Rough figures, taken from calculations and perturbed at random.

Turning to P4_2/mnm CoF2(100) on top of I4_1/a HfGeO4(001), the approximate r2SCAN+rVV10 with HSE06 band edges valence band offset ΔEv (positive if lower in HfGeO4) amounts to about 1.88 eV.
Method: approximate r2SCAN+rVV10 with HSE06 band edges; property: valence band offset ΔEv (positive if lower in FeSi); structure: Pnnm In4Te3(010) on top of P2_13 FeSi(110); value: 0.7 eV.
Going by approximate r2SCAN+rVV10 with HSE06 band edges, the valence band offset ΔEv (positive if lower in HfSe2) for R-3m Bi2Se3(0001) on P-3m1 HfSe2(0001) should be about -0.27 eV.
Evaluating the valence band offset ΔEv (positive if lower in GdVO4) for P-3m1 Ge2Sb2Te5(0001) on top of I4_1/amd GdVO4(100) (remark: 4f levels left out) with approximate r2SCAN+rVV10 with HSE06 band edges gives 3.84 eV.
When C2/m As2Te3(001) on top of Fm-3m K2SnCl6(110) is treated with approximate r2SCAN+rVV10 with HSE06 band edges, the valence band offset ΔEv (positive if lower in K2SnCl6) is about 3.7 eV.
